ML-r²SCAN+rVV10 gives amorphous silicon aluminum boron oxynitride (Al/(Si+Al+B) = 0.08, B/(Si+Al+B) = 0.02, N/(N+O) = 0.22) (remark: a learned potential made the glass) a Young's modulus of 103 GPa.
ML-r²SCAN predicts that tetragonal CaZnAl3 [I-4m2] has a shear modulus of 46 GPa.
ML-r²SCAN+U predicts that rhombohedral lead nickel vanadate [R-3] has a hole mass of 5 m_e.
ML-r²SCAN gives tetragonal Hf6Zr8Al3Ge3O [P4/nmm] a resistivity at 300 K of 69 μΩ cm.
ML-HSE06 + SOC predicts that AlAs0.75P0.25/In0.3125Al0.5Ga0.1875P on In0.125Ga0.875P(001) (remark: this method failed a lab check) has an electron barrier from the first layer into the second of 0.2 eV.
ML-r²SCAN+rVV10 gives amorphous Hf48Si30Te22 oxide (remark: a learned potential made the glass) a density of 6.1 g/cm³.
ML-r²SCAN+rVV10 predicts that rhombohedral NaRb2Ag3Sb2 [R-3m] has a hole mass of 0.6 m_e.
ML-r²SCAN predicts that orthorhombic La3Ni7Al2 [Immm] has a plasma frequency of 2.8 eV.
ML-r²SCAN predicts that tetragonal Co2NiAg6Pd6Pt [P4/mmm] has a plasma frequency of 5.3 eV.
ML-HSE06 predicts that trigonal RaAlSiH [P3m1] has an electronic permittivity of 11.
ML-r²SCAN predicts that an amorphous SiO2–HfO2 dielectric stack incorporating a layer of Ta–La–O with cation fractions of 75% Ta and 25% La (remark: a learned potential made the glass; this method failed a lab check; the HfO2 is largely crystalline) has a threshold shift of -0.26 V.
ML-r²SCAN+rVV10 predicts that the orthorhombic K2AgGaAs2 (0 1 0) surface [Ibam] has an ionization potential of 1.9 eV.
an ML model of a dielectric-dependent hybrid + SOC predicts that a β-Al0.75Ga1.25O3/β-AlGaO3 heterostructure, strained to β-In0.25Ga1.75O3 (001) (remark: this method failed a lab check) has an electron barrier from the first layer into the second of 0.3 eV.
ML-r²SCAN gives rhombohedral Ba2NiPt6P [R-3m] a formation energy of -0.7 eV per atom.
ML-r²SCAN+rVV10 predicts that the IrNiTe4 bilayer (remark: this method failed a lab check) has a work of separation of 0.75 J/m².
ML-r²SCAN+rVV10 with HSE06 band edges predicts that monolayer ZrNCl on In(101) (remark: this method failed a lab check) has an electron barrier of 0.2 eV.